Calculated results with some random noise added

Formula	Case	Functional	Remark	Transition level above valence band (+1/0) [eV]
ferroelectric orthorhombic HfO₂	nearest-neighbor La_Hf–Zr_Hf pair	approximate HSE06	the host may rearrange around La_Hf–Zr_Hf(+1)	0.86